About these data: all values are estimated by a machine-learned model of the named method and are neither calculated nor measured. Some random noise has been added.

[ML-estimated r2SCAN] The segregation energy per dopant atom for an extra platinum atom between lattice sites at the interface between CuAl2 and Si(100) (remark: an idealized interface) is -3.04 eV.
Note that the ML-estimated r2SCAN solute segregation energy (energy with the dopant at its preferred interface site less that with it in the semiconductor) for a single platinum interstitial at the interface of VCoSi on Si(111) (remark: an idealized interface) is about -2.4 eV.
ML-estimated r2SCAN | the Zn_i defect at the boundary between Si(111) and a film of YGe (CrB type) (remark: an idealized interface) | segregation energy (final minus initial energy as the dopant leaves the semiconductor interior for the best interface site) | -1.1 eV
The predicted segregation energy (best interface site versus semiconductor bulk, negative values favour pile-up) for beryllium at a site normally held by Si at the interface of Zr5Ge3 on Si(110) (remark: an idealized interface), using ML-estimated r2SCAN, is about -2.31 eV.
The ML-estimated r2SCAN value of the interface segregation energy (referenced to the dopant inside the semiconductor, negative if the best interface site attracts it) for the niobium interstitial at an interface site in the NiGe/Si(111) stack (remark: an idealized interface) is about -1.8 eV.
ML-estimated r2SCAN | selenium on a host lattice site at an interface site in the BaGe (relaxed from COD 2311050)/Si(111) stack (remark: an idealized interface) | segregation energy (negative when the best interface site is more stable than a site inside the semiconductor) | about -2.2 eV
If you need the segregation energy (negative when the best interface site is more stable than a site inside the semiconductor) for selenium at a site normally held by Si at the buried interface of Co-covered SiGe(110) (remark: an idealized interface), ML-estimated r2SCAN gives about -2.1 eV.
Here the segregation energy (energy change on moving the dopant from inside the semiconductor to its most stable interface site) for indium on the Si sublattice in the interfacial region of Sb (arsenic type)/Si(110) (remark: an idealized interface) is given by ML-estimated r2SCAN as about -0.7 eV.
In ML-estimated r2SCAN, the interfacial segregation energy associated with the Ru (hcp)/SiGe(100) heterointerface hosting cobalt at an interstitial site (remark: an idealized interface) is about -2.40 eV.
In the case of interstitial hafnium at the Si(110) face beneath a layer of VSi2 (remark: an idealized interface), the segregation energy per atom (most stable interface position minus a position inside the semiconductor) from ML-estimated r2SCAN is -2.43 eV.
In the ML-estimated r2SCAN description of substitutional tellurium on the Si site placed at the Bi (arsenic type)-on-Si(111) interface (remark: an idealized interface), the dopant segregation energy (positive if the dopant prefers the semiconductor interior to every interface site) is -2.3 eV.
Note that the ML-estimated r2SCAN interfacial segregation energy for Ag (fcc) on Si(110) with beryllium substituting for Si at the interface (remark: an idealized interface) is -1.1 eV.
Our ML-estimated r2SCAN estimate of the dopant segregation energy (best interface site relative to the semiconductor interior, negative if the interface is preferred) for one iron atom in an interstitial position at the Si(111) face beneath a layer of TiNi2Ga (remark: an idealized interface) is -1.28 eV.
Our ML-estimated r2SCAN estimate of the dopant segregation energy (best interface site relative to the semiconductor interior, negative if the interface is preferred) for the arsenic-on-Ge substitution at the Ge(111) face beneath a layer of TaGe2 (remark: an idealized interface) is about -1.4 eV.
The ML-estimated r2SCAN functional places the segregation energy (energy change on moving the dopant from inside the semiconductor to its most stable interface site) for carbon at an interstitial site at the plane of contact between Co and Si(100) (remark: an idealized interface) at -1.0 eV.
